The following values are all machine-learning estimates of the named functional's results, rather than calculations or measurements. Some random noise has been added.

The table lists the ML-r2SCAN work of adhesion (energy per area to part the interface into relaxed surfaces, leaving the impurity where the energy is lower) for TiN(001) (rock salt structure) covered first with 0.58 ML of N and then with Nb(110) (remark: not checked against measurements) as 1.4 J/m².
System: the Au(111)/RuO2(100) (rutile structure) interface with Cr at a dose of 2.1e14 cm^-2 (remark: this method has passed no lab check, and failed one on pairs that react); functional: ML-r2SCAN+rVV10; relaxed separation work (lower of the values for leaving the impurity on the film or on the substrate): 0.9 J/m2.
If you need the relaxed film-substrate work of separation for the Cu(001)/MnP-type NiSi(011) junction incorporating 0.80 ML of Zr (remark: this method has passed no lab check, and failed one on pairs that react), ML-r2SCAN+rVV10 gives about 3.4 J/m².
With ML-r2SCAN, the relaxed separation work for a film of Re(0001) on ζ-Fe2N-type Mo2C(111) with Cl at 0.87 monolayer coverage at the interface (remark: not checked against measurements) is 2.0 J/m2.
The ML-r2SCAN+rVV10 number for the relaxed adhesion energy (work per area to split the interface, minimized over which surface keeps the impurity) of Sb(0001) deposited over 8.4e14 atoms/cm² of F on Mo-ended A15-type Mo3Si(001) (remark: this method has passed no lab check, and failed one on pairs that react) is 0.5 J/m2.
Modelling the Ag(001)/tungsten carbide-type TaN(10-10) interface after the addition of Cr at 1.09 monolayer coverage (remark: this method has passed no lab check, and failed one on pairs that react) with ML-r2SCAN+rVV10, one finds that the relaxed adhesion energy (work per area to split the interface, minimized over which surface keeps the impurity) is 3.46 J/m².
With ML-r2SCAN+rVV10, the relaxed work of adhesion for the W(110)/Sr-ended cubic perovskite-type SrVO3(001) interface after the addition of a sheet density of 4.6e14 N atoms per cm² (remark: this method has passed no lab check, and failed one on pairs that react) is 1.2 J/m2.
This section concerns the interface between Ni(111) and zircon-type HfSiO4(100) containing Cl at 5.1 atoms per nm² (remark: this method failed a lab check: a work of adhesion's change between two substrates), whose separation energy per unit area (after relaxation, impurity kept on the side that minimizes the energy) in ML-r2SCAN+rVV10 is 0.50 J/m2.
